compound & space group & theory & wavelength at the reflectance minimum [nm] \\
\hline
AuBiSb & P2$_1$3 & ML-r²SCAN+rVV10 & 526 \\